Crystal, Space group, System, Method, Specific surface energy [J m⁻²]
CaIn2O4(001) surface, Pnma, -, ML-r2SCAN meta-GGA, 1.16
Ta4ZnGa3(012) surface, Fmmm, -, ML-r2SCAN meta-GGA, 2.16
ScCrAlC, P-3m1, (0001) surface, ML-r2SCAN meta-GGA, 1.90
RbAlH4(210) surface, Pnma, -, ML-r2SCAN meta-GGA, 0.14
LaAuO3(210) surface, Pbcm, -, ML-r2SCAN meta-GGA, 0.90
SrLa3Te4(221) surface, Pm-3m, -, ML-r²SCAN+rVV10, 0.75
KCu2Ag6AuS5, R-3m, (20-25) surface, ML-r2SCAN meta-GGA, 0.33
MnRu3(20-21) surface, P63/mmc, -, ML-r2SCAN meta-GGA, 2.68